an ML model of the study of a defect (r2SCAN+rVV10, against HSE06's band edges) predicts that an O_{As} center in As4S4 in P2_1/c (remark: further charges may be stable) has a defect formation energy (DFE) with EF at the center of the band gap, under defect-favoring growth conditions of 1.61 eV.
ML-r2SCAN meta-GGA predicts that the (110) surface of Sc2Rh in Pnma has a surface energy per unit area of 1.39 J/m2.
ML-r2SCAN+rVV10 gives W12H18Cu4I4N4 in P-1 a conduction-band effective mass of 2.30 m_e.
ML-r2SCAN meta-GGA predicts that CaCu2Si in P6_3/mmc has a Drude plasma energy ħΩ_p of 5.44 eV.
ML-r2SCAN+rVV10 predicts that a V_{Ga}⁰ center in Ga2SiTe5 in P4_2/m (Ga-rich) has a defect formation energy of 2.06 eV.
ML-r2SCAN meta-GGA predicts that a V_{Y}⁰ center in Li2YAu3 in P-1 (Y-rich) has a defect formation energy of 2.97 eV.
ML-r2SCAN+rVV10 gives a-N-Zr-Ge (36 at.% Zr and 25 at.% Ge, balance N, density 2.412 g/cm³) (remark: a learned potential made the glass) a Young's modulus E of 142 GPa.
ML-r2SCAN+rVV10 gives a-Se-La (11 at.% La, balance Se) (remark: a learned potential made the glass) a material density of 4.61 g/cm^3.